Crystal  Symmetry  System  Functional  Remark  Result
Ge0.90625Sn0.09375/Si0.75Ge0.25 on GaAs(001)  -  -  ML-HSE06 + spin-orbit coupling  this method failed a lab check  electron barrier from the first layer into the second -0.44 eV
SrMg₂Sb₂ (0001) deposited on potassium iodide (100)  -  -  ML-r2SCAN+rVV10 with HSE06 band edges  -  valence offset (film less substrate) 2.78 eV
Pd(001) on NiGe(011) (MnP structure)  -  -  ML-r2SCAN+rVV10  this method failed a lab check  work of separation 3.39 J/m²
iron monosilicide (100)/tetragonal germanium dioxide (110) stack  -  -  ML-r2SCAN+rVV10  this method failed a lab check  work of separation 1.52 J/m²
hexagonal Rh₂Ni  P6₃/mmc, hexagonal  (0001) face  ML-r²SCAN  -  surface energy 2.02 J/m²
P63/mmc Ti2AlC(0001) on P63/mmc Zn(0001)  -  -  ML-r2SCAN+rVV10  this method failed a lab check  work of separation 3.42 J/m²
praseodymium oxybromide (001) deposited on trigonal silicon nitride (10-10), coincidence cell 2  -  -  ML-r2SCAN+rVV10 with HSE06 band edges  4f levels left out  valence offset (film less substrate) -1.65 eV
CaZnCo(PO4)2  P-1  -  ML-r2SCAN+U and HSE06  -  electronic permittivity 2.92